A machine-learned model estimated all of the following values to approximate the stated functional; they are not calculations or measurements. Some random noise has been added.

Q: What is the ML-predicted HSE06 hybrid DFT complex binding energy (neutral defects, energy cost of separating the pair) for the Sn$_\text{Ga}$–Cl$_\text{i}$ pair in GaP? A: 1.23 eV.
For zirconium occupying one Mo site directly beside the Si_Se substitutional defect in 1L-MoSe2, the pair binding strength (energy by which the neutral pair lies below its separate neutral constituents) at the ML-predicted HSE06 hybrid DFT level of theory is 0.6 eV.
Checked the ML-predicted HSE06 hybrid DFT binding energy (neutral defects, > 0 is attractive) for Y on B's site next to interstitial Pd in BN (F-43m) and got 1.8 eV.
For a complex of the lithium interstitial and the nickel interstitial in cassiterite (O2Sn), ML-predicted HSE06 hybrid DFT gives the pairing energy (> 0 is attractive) for neutral pair from neutral constituents as 0.2 eV.
Checked the ML-predicted HSE06 hybrid DFT association energy for neutral pair from neutral constituents (energy cost of separating the pair) for interstitial N paired with Sn at the Si position in zinc-blende silicon carbide and got 0.43 eV.
Note that the ML-predicted HSE06 hybrid DFT binding energy Eb (neutral defects, > 0 is attractive) for the P-Au pair (P_O–Au_i) in hexagonal lanthanum(III) oxide (P-3m1, trigonal) is about 1.0 eV.
When Cl on As's site next to interstitial Pt in CuAu-I ordered InGaAs2 (P-4m2, an ordered alloy) is treated with ML-predicted HSE06 hybrid DFT, the binding energy (positive if they attract) (between neutral defects) is 0.9 eV.
For the binding energy (positive if they attract) (between neutral defects) for the vacancy-S pair (Va_As–Sᵢ) in zincblende boron monoarsenide, the ML-predicted HSE06 hybrid DFT value is 7.66 eV.
Question: For the Cl–vacancy complex (Cl_{i}–V_{O}) in monoclinic ZrO2, what is the complex binding energy (energy cost of separating the pair) for neutral pair from neutral constituents in ML-predicted HSE06 hybrid DFT? Answer: about 6.5 eV.
Q: What is the ML-predicted HSE06 hybrid DFT binding energy E$_{b}$ (energy released on pairing) for neutral defects for the complex formed by an interstitial zinc atom and a substitutional chromium atom in diamond (C)? A: 7.2 eV.
Question: For S on N's site next to interstitial Mo in h-BN (P63/mmc), what is the binding energy E$_b$ (energy cost of separating the pair) for neutral pair from neutral constituents in ML-predicted HSE06 hybrid DFT? Answer: 0.96 eV.
Next is the V_Se defect as a nearest neighbour of the chromium adatom in 1L-MoSe2, where ML-predicted HSE06 hybrid DFT puts the neutral complex binding energy at 1.8 eV.
The ML-predicted HSE06 hybrid DFT data give the binding energy Eb (positive = bound) for neutral defects for the B-F pair (B_Cd–Fᵢ) in cadmium telluride as 2.2 eV.
Checked the ML-predicted HSE06 hybrid DFT pairing energy for neutral pair from neutral constituents (positive means attraction) for a Zr interstitial defect next to a Mg dopant on a Ge site (Zr<sub>i</sub>–Mg<sub>Ge</sub>) in rutile germanium oxide (No. 136) and got about 7.38 eV.
For a defect pair of Ca incorporated on the Be sublattice and Cl incorporated on the O sublattice (CaBe–ClO) in wurtzite beryllia (P6_3mc), the complex binding energy (positive if bound) for neutral defects at the ML-predicted HSE06 hybrid DFT level of theory is 0.70 eV.
This section concerns a Se–Mg defect pair (Se_{N}–Mg_{B}) in h-BN, whose pair binding energy (positive means attraction) for neutral defects in ML-predicted HSE06 hybrid DFT is 5.7 eV.
[ML-predicted HSE06 hybrid DFT] The binding energy (positive if they attract) (between neutral defects) for a complex of indium at the calcium position and oxygen in an interstitial position (In_Ca–O_i) in CaF2 (Fm-3m, no. 225) is 5.3 eV.
